Values estimated by a neural network for materials that may not exist

Ba₂ScAuC [P4/mmm, #123] / ML-r2SCAN meta-GGA / interband ε2 (1 eV) 14.2
LaCr₃B₂ [P6/mmm, #191] / ML-r2SCAN meta-GGA / interband ε2 (1 eV) 32.0
Y15Ti2Sb13 [P-4m2] / ML-r2SCAN meta-GGA / interband ε2 (1 eV) 16.5
Ca₂Se [P6₃/mmc, #194] / ML-r2SCAN meta-GGA / interband ε2 (1 eV) 7.9
YMg3Ag4 [Pnma] / ML-r2SCAN meta-GGA / interband ε2 (1 eV) 40.4
TiRhAs [Pnma, #62] / ML-r2SCAN meta-GGA / interband ε2 (1 eV) 37.5
Mg₂Au₅Mo₅ [Pmmm, #47] / ML-r2SCAN meta-GGA / interband ε2 (1 eV) 42.7
YSbS [Pnma] / ML-r2SCAN meta-GGA / interband ε2 (1 eV) 18.3